Task: estimate the ML-r2SCAN+rVV10 result for K3Na3Bi2 (space group P4/nmm).
Answer: ΔHf -0.50 eV/atom

Q: What does ML-r2SCAN+rVV10 give for a-CaAlSiON (28.9 at.% Ca, 17.5 at.% Al, 5.2 at.% Si, 14.5 at.% O and 33.9 at.% N) (remark: a learned potential made the glass)?
A: The Young's modulus E is 109 GPa.

Task: estimate the ML-r2SCAN+rVV10 result for Na2NiSiSe4 (space group P-42m).
Answer: predicted bandgap energy 0.64 eV

Task: estimate the ML-r2SCAN+rVV10 result for Cs2GeBr2Cl4 (space group I4/mmm).
Answer: average electron effective mass 0.51 m_e

Q: What does ML-evGW0 give for ordered BeGeSb1.5As0.5 (space group C2)?
A: The predicted bandgap energy is 0.83 eV.

Task: estimate the ML-r²SCAN result for Pt3Cu on top of a-Al2O3 (remark: a learned potential made the glass).
Answer: ideal work of separation with unrelaxed surfaces 1.35 J/m²

Task: estimate the ML-r2SCAN+rVV10 with HSE06 band edges result for F-43m LiZnN(110) on top of R-3m Ba2NF(10-14).
Answer: band offset VBM(film) − VBM(substrate) 0.35 eV

Task: estimate the ML-r2SCAN+rVV10 with HSE06 band edges result for Pbca ZnSb(010) on top of Pnna GeAsSe(001).
Answer: band offset VBM(film) − VBM(substrate) 1.54 eV